Estimated by a model fitted to DFT

Task: estimate the surrogate r²SCAN+rVV10 result for a rhombohedral NiS(11$\bar{2}$0)/fcc Au(100) stack.
Answer: work of separation 1.47 J/m²

Task: estimate the surrogate r²SCAN+rVV10 result for a hexagonal PdTe(10$\bar{1}$1)/hexagonal CdS(10$\bar{1}$0) stack (remark: this method failed a lab check: work of separation).
Answer: work of separation 0.73 J/m²

Task: estimate the surrogate r²SCAN+rVV10 result for a tetragonal ZrS(001)/cubic ScSb(100) stack.
Answer: work of separation 0.67 J/m²

Q: What does surrogate r²SCAN+rVV10 give for Fm-3m NiSi2(111) on P-3m1 HfTe2(0001)?
A: The work of separation is 0.53 J/m².

Task: estimate the surrogate r²SCAN+rVV10 result for an α-Ga(111)/cubic Mg$_{2}$Sn(111) stack (remark: this method failed a lab check: work of separation).
Answer: work of separation 1.13 J/m²

Task: estimate the surrogate r²SCAN+rVV10 result for C2/c NdB3O6(10-1) on P213 ZrOS(100).
Answer: work of separation 1.43 J/m²

Q: What does surrogate r²SCAN+rVV10 give for a hexagonal Mo$_{2}$GaC(0001)/rhombohedral NaLuS$_{2}$(0001) stack (remark: this method failed a lab check: work of separation)?
A: The work of separation is 0.49 J/m².

Task: estimate the surrogate r²SCAN+rVV10 result for R-3m GaGeTe(0001) on P4/nmm AgLaOS(001).
Answer: work of separation 0.6 J/m²

Q: What does surrogate r²SCAN+rVV10 give for a C40 TaGe$_{2}$(0001)/chalcopyrite-type CuPN$_{2}$(100) stack (remark: this method failed a lab check: work of separation)?
A: The work of separation is 2.66 J/m².

Task: estimate the surrogate r²SCAN+rVV10 result for a hexagonal Ta$_{2}$GaC(0001)/cubic AgCl(100) stack (remark: this method failed a lab check: work of separation).
Answer: work of separation 2.42 J/m²

Task: estimate the surrogate r²SCAN+rVV10 result for P63/mmc SrIn2P2(0001) on P63mc CdS(0001)A.
Answer: work of separation 1.07 J/m²

Task: estimate the surrogate r²SCAN+rVV10 result for I4/mcm Pt3Ge(112) on Pna21 MgGeN2(010) (remark: this method failed a lab check: work of separation).
Answer: work of separation 2.29 J/m²

Task: estimate the surrogate r²SCAN+rVV10 result for a rock-salt PaN(111)/tetragonal CoPt(001) stack.
Answer: work of separation 6.08 J/m²

Q: What does surrogate r²SCAN+rVV10 give for Sr(111) in contact with CaSnO$_{3}$(001) (orthorhombic perovskite type) (remark: this method failed a lab check: a work of adhesion's change between two substrates)?
A: The work of separation is 2.35 J/m².

Q: What does surrogate r²SCAN+rVV10 give for an orthorhombic CoB(001)/cuprite Cu$_{2}$O(111) stack (remark: this method failed a lab check: work of separation)?
A: The work of separation is 2.88 J/m².

Task: estimate the surrogate r²SCAN+rVV10 result for an antifluorite Ir$_{2}$P(100)/fcc Ni(100) stack.
Answer: work of separation 5.16 J/m²

Task: estimate the surrogate r²SCAN+rVV10 result for a hexagonal LaZn$_{5}$(11$\bar{2}$1)/hexagonal Co(10$\bar{1}$1) stack.
Answer: work of separation 3.27 J/m²

Task: estimate the surrogate r²SCAN+rVV10 result for a hexagonal Pd$_{2}$Si(0001)/monoclinic Sr$_{2}$Ru$_{3}$O$_{10}$(100) stack.
Answer: work of separation 1.88 J/m²

Task: estimate the surrogate r²SCAN+rVV10 result for P-6m2 WC(10-11) on P-6m2 MoP(10-11).
Answer: work of separation 4.2 J/m²

Task: estimate the surrogate r²SCAN+rVV10 result for Im-3m Fe(110) on P-6m2 WN(0001).
Answer: work of separation 5.96 J/m²

Task: estimate the surrogate r²SCAN+rVV10 result for a cubic BaNbO$_{3}$(100)/fcc Al(111) stack.
Answer: work of separation 1.48 J/m²

Task: estimate the surrogate r²SCAN+rVV10 result for Na(110) on CoSi2(111) (fluorite structure) (remark: this method has passed no lab check, and failed one on pairs that react).
Answer: work of separation 1.78 J/m²

Task: estimate the surrogate r²SCAN+rVV10 result for a fcc Rh(100)/orthorhombic Ba$_{2}$PdF$_{6}$(100) stack (remark: this method failed a lab check: work of separation).
Answer: work of separation 0.95 J/m²

Q: What does surrogate r²SCAN+rVV10 give for a hcp Os(0001)/cubic GaAs(111)A stack (remark: this method failed a lab check: work of separation)?
A: The work of separation is 2.11 J/m².